amorphous In76Ge17Ti7 oxide by ML-r2SCAN+rVV10 (remark: a learned potential made the glass) → Young's modulus of elasticity 103 GPa